Machine-learning estimates, not calculations

- CuAu(101) on KBr(001) (rock salt structure): ML-estimated r2SCAN+rVV10 (remark: this method failed a lab check: a work of adhesion's change between two substrates) work of separation 0.48 J/m²